## Ta$_3$LaO$_9$ (Cmcm), Ta antisite on the La site
ML-DD-RSH-CAM results
remark: further charges may be stable
donor level (+1/0) above E$_v$: 4.70 eV

## Hf$_2$ZnO$_5$ (P6$_3$/mmc), Cr-for-Hf substitution
ML-HSE06 hybrid DFT results
remark: further charges may be stable
donor level (+1/0) above E$_v$: 0.88 eV

## alphaII-vanadium oxyphosphate, La-for-O substitution
ML-r2SCAN+rVV10 with HSE06 band edges results
remark: further charges may be stable
donor level (+1/0) above E$_v$: 2.11 eV

## KLuBeS3 (Cmcm), Al on Be's site
ML-r2SCAN with HSE06 band edges results
remark: further charges may be stable
donor level (+1/0) above E$_v$: 3.24 eV

## AlK$_3$As$_2$ (P$\bar{1}$), Si-for-Al substitution
ML-HSE06 hybrid DFT results
remark: further charges may be stable
donor level (+1/0) above E$_v$: 1.06 eV

## TiBa$_2$SiN$_4$ (Pca2$_1$), missing N atom
ML-r2SCAN with HSE06 band edges results
remark: further charges may be stable
donor level (+1/0) above E$_v$: 2.58 eV

## Al$_2$Ba$_3$O$_6$ (I4/mmm), C-for-O substitution
ML-r2SCAN with HSE06 band edges results
remark: further charges may be stable
donor level (+1/0) above E$_v$: 1.78 eV

## olivine-type calcium thiosilicate, Cl-for-S substitution
ML-r2SCAN with HSE06 band edges results
remark: further charges may be stable
donor level (+1/0) above E$_v$: 2.83 eV